Output of a DFT surrogate for possibly hypothetical materials (not simulated directly):

- HfO₂(001) [Pbca]/ScNbO₄(010) stack: ML-r2SCAN+rVV10 with HSE06 band edges valence offset (film less substrate) 0.18 eV
- non-crystalline SiO₂-MgO (molar ratio 70:30): ML-r2SCAN+rVV10 (remark: a learned potential made the glass) density 2.50 g/cm³
- Ta(110)/TaN(112̄0) (ε-TaN type) interface: ML-r2SCAN+rVV10 (remark: this method failed a lab check) work of separation 4.01 J/m²
- NaLuCd₂Te₄ (space group #164), substitutional Zr on the Lu site: ML-HSE06 hybrid DFT (remark: further charges may be stable) transition level above valence band (0/-1) 1.75 eV